# Estimates from a network trained on simulations for real and hypothetical materials

Calculations on Ti6Zn5Sn (Cmmm) with ML-r2SCAN yield an absorption of a small sphere in water (700 to 1350 nm) of 5.63 μm²/μm³.